| crystal | symmetry | case | theory | remark | defect formation energy ΔHD,q (q = -1, EF = EV) [eV] |
|---|---|---|---|---|---|
| orthorhombic Al3ScO6 | Ibam, No. 72 | Ca_Al, at the defect's most favorable μ limit | ML-r2SCAN with HSE06 band edges | further charges may be stable | 4.56 |
| BBi2O4I | P4/mmm | Ba on I's site, in the growth that favours it most | ML-r2SCAN with HSE06 band edges | further charges may be stable | 4.49 |
| monoclinic Ta12Y4O35S | Pm, No. 6 | Cl_O, at the defect's most favorable μ limit | ML-r2SCAN with HSE06 band edges | further charges may be stable | 5.17 |
| orthorhombic B4As3P | Pmm2, No. 25 | V_As, at the defect's most favorable μ limit | ML-r2SCAN+rVV10 with HSE06 band edges | further charges may be stable | 5.43 |
| orthorhombic VNiLiO4 | Cmcm, No. 63 | Li_Ni, at the defect's most favorable μ limit | ML-r2SCAN with HSE06 band edges | further charges may be stable | 2.77 |
| cubic CdSe | F-43m, No. 216 | O_Se, at the defect's most favorable μ limit | ML-r2SCAN with HSE06 band edges | further charges may be stable | 3.08 |
| CdS | F-43m | F on S's site, in the growth that favours it most | ML-r2SCAN with HSE06 band edges | further charges may be stable | 3.45 |
| monoclinic MoTmO4F | C2/m, No. 12 | Li_O, at the defect's most favorable μ limit | ML-r2SCAN with HSE06 band edges | further charges may be stable | 7.71 |
| orthorhombic Ti4ZrPb5O15 | Cmm2, No. 35 | Cl_O, at the defect's most favorable μ limit | ML-r2SCAN with HSE06 band edges | further charges may be stable | 6.04 |
| monoclinic Cd2Si2AsP3 | C2, No. 5 | Au_Cd, at the defect's most favorable μ limit | ML-r2SCAN with HSE06 band edges | further charges may be stable | 1.80 |
| hexagonal InSe | P63/mmc, No. 194 | Br_Se, at the defect's most favorable μ limit | ML-r2SCAN+rVV10 with HSE06 band edges | further charges may be stable | 2.38 |
| BaAgP3O9 | P212121 | N on O's site, in the growth that favours it most | ML-r2SCAN with HSE06 band edges | further charges may be stable | 4.26 |
| monoclinic In2Cu2Te3S | C2, No. 5 | H_i, at the defect's most favorable μ limit | ML-r2SCAN+rVV10 with HSE06 band edges | further charges may be stable | 2.57 |
| triclinic Bi4P6Se18 | P-1, No. 2 | N_Se, at the defect's most favorable μ limit | ML-r2SCAN+rVV10 with HSE06 band edges | further charges may be stable | 2.89 |
| monoclinic CdAg2GeTe2Se2 | C2, No. 5 | F_Se, at the defect's most favorable μ limit | ML-r2SCAN+rVV10 with HSE06 band edges | further charges may be stable | 1.94 |
| monoclinic In2Ag2TeSe3 | C2, No. 5 | Br_Se, at the defect's most favorable μ limit | ML-r2SCAN+rVV10 with HSE06 band edges | further charges may be stable | 2.46 |